Surrogate-model predictions for possibly hypothetical materials:

According to ML-r2SCAN, Ta3B4/ZnO(10-10) has a specific interfacial energy of 1.22 J/m².
At the ML-r2SCAN level, ZrNi2Ga on InGaP2(110) shows a specific interfacial energy of 0.15 J/m².
At the ML-r2SCAN level, Cd/SiGe(100) shows a specific interfacial energy of 0.72 J/m².
At the ML-r2SCAN level, Pt3Ga/GaN(000-1) shows a specific interfacial energy of 0.84 J/m².
According to ML-r2SCAN, Y5Sn3 on InAlAs2(001) has a specific interfacial energy of -0.85 J/m².
According to ML-r2SCAN, Nb5Sb4/O-terminated diamond(100) has a specific interfacial energy of -1.99 J/m².
According to ML-r2SCAN, Sn on SiGe(001) has a specific interfacial energy of 0.53 J/m².
According to ML-r2SCAN, RhTe2/β-Ga2O3(001) has a specific interfacial energy of 1.48 J/m².